Values estimated by a neural network for known or invented materials (not first-principles results):

Crystal & Symmetry & Method & R2SCAN gap without the coupling [eV] \\
\hline
NiAgAsO$_{4}$ & I$\bar{4}$ & ML-DFT-r2SCAN & 1.26 \\
Os$_{3}$P$_{3}$Te$_{2}$Se & P2$_{1}$/c & ML-DFT-r2SCAN & 0.48 \\
Ge$_{16}$H$_{8}$I$_{2}$N$_{2}$O$_{2}$ & P2$_{1}$/c & ML-DFT-r2SCAN & 1.09 \\
Fr$_{2}$SrCuO$_{3}$ & P$\bar{1}$ & ML-DFT-r2SCAN & 1.16 \\
Sc$_{2}$Te$_{2}$ICl & Pmm2 & ML-DFT-r2SCAN & 0.76 \\
AlF3 & Im-3 & ML-DFT-r2SCAN & 8.42 \\
BaAgScO$_{2}$Se & Cmcm & ML-DFT-r2SCAN & 1.99 \\
UGd3SrBr9Cl3 & #2 & ML-DFT-r2SCAN & 0.80 \\
Mg3TiCdPt3O12 & R3c & ML-DFT-r2SCAN & 1.67 \\
SrGa6Cu4S12 & Fddd & ML-DFT-r2SCAN & 1.75 \\
YGdO$_{2}$S & P2$_{1}$/m & ML-DFT-r2SCAN & 3.50 \\
Cd2OSe & I-42d & ML-DFT-r2SCAN & 0.25 \\